# Estimates from a network trained on simulations for materials that may not exist (not simulated directly)

compound & space group & theory & remark & result \\
\hline
Mn$_2$Ir$_5$Te$_{10}$ & C222$_1$ & ML-r²SCAN+rVV10 & - & unsigned degree of spin polarisation at E$_F$ 5.8 % \\
Sc$_2$SiNi$_2$Au$_2$S & R3m & ML-DFT (r2SCAN) & - & mean imaginary part of the interband dielectric function from 800 to 2500 nm 26.0 \\
K$_2$Cr$_4$O$_{13}$ & P2$_1$/c & ML-hybrid DFT (HSE06) & - & estimated band gap with SOC 3.51 eV \\
Eu2HfRh5Si2 & Pm & ML-DFT (r2SCAN) & - & ρλ along the most favorable axis 16.2 ×10⁻¹⁶ Ω m² \\
Fm-3m MnS(100) on P42/mnm GeO2(100) & - & ML-r²SCAN+rVV10 & - & shortest distance across the interface 2.15 angstrom \\
ErOs$_4$As$_{12}$ & Im$\bar{3}$ & ML-DFT (r2SCAN) & probably metallic, and in good metals electrons carry most of the heat & minimum lattice contribution to the thermal conductivity 0.88 W/(m K) \\
C$_{16}$H$_8$Cl$_2$Nb$_2$O$_2$S$_2$ & P4/nmm & ML-r²SCAN + SOC & - & spin-splitting parameter α of the valence band 0.0000 eV Å \\
Sc$_4$Ti$_3$FeCo & P4$_2$/mnm & ML-DFT (r2SCAN) & - & C$_{13}$ 56 GPa \\